Learned estimates of DFT results for real and hypothetical materials:

| compound | symmetry | system | theory | remark | result |
|---|---|---|---|---|---|
| NaBiGeO4 | No. 74 | temperature: 300 | ML-r²SCAN | - | average lattice thermal conductivity κ_L at 300 K without isotope scattering (Boltzmann transport equation, r2SCAN) 2.78 W/m-K |
| Ba3AlF9 | Pnma | - | ML-r²SCAN | - | elastic shear modulus 21.2 GPa |
| CrPS3 | No. 62 | (101) surface plane, from the bulk band edges | ML-HSE | - | valence band maximum below the vacuum level 5.76 eV |
| Cu10Ag2Sb7Pd6 | No. 166 | - | ML-LDA | - | elastic shear modulus 29.5 GPa |
| Mg2Ge(111) (Fm-3m)/La2O2S(0001) (P-3m1) | - | - | ML-r2SCAN+rVV10 with HSE06 band edges | - | valence-band offset (film minus the substrate) 3.13 eV |
| NiOS | No. 198 | - | ML-r²SCAN | - | average electron effective mass 5.9 m_0 |
| InP(110) with a Ti2N overlayer | - | - | ML-r²SCAN | - | γ_int 0.69 J/m² |
| Ca0.5Pb0.5Zr0.5Hf0.5O3/PbSnO3, pseudomorphic on SrHfO3(001) | - | - | an ML model of a dielectric-dependent hybrid + SOC | this method failed a lab check | conduction-band offset (second layer minus the first layer) -1.93 eV |
| Mn3Nb3O8 | C2/c | - | ML-HSE | - | estimated E_gap 1.18 eV |
| Be12CdAs8S3 | P2/c | - | ML-HSE | - | estimated E_gap 0.85 eV |
| Cs3Ca2I2Cl5 | No. 139 | (001) surface plane | ML-r²SCAN | - | surface energy σ 0.07 J/m² |
| DyInP2 | I-42d | - | ML-r2SCANh | 4f levels left out | estimated E_gap 1.90 eV |
| YScAuZn | Cmmm | - | ML-r²SCAN | - | B_0 88 GPa |
| ordered Rb0.5Na0.5Li3SiO4 | No. 12 | B incorporated on the Si sublattice, in the growth that favours it most | ML-r2SCAN with HSE06 band edges | further charges may be stable | defect formation enthalpy with the Fermi energy at midgap 0.37 eV |
| γ-Sr2GeSe4 | - | Ge vacancy | ML-r2SCAN+rVV10 with HSE06 band edges | further charges may be stable | (+/0) level relative to the valence band maximum 1.30 eV |
| Ba2Te | Pnma | - | ML-r²SCAN | - | bulk resistivity at room temperature 135 uOhm cm |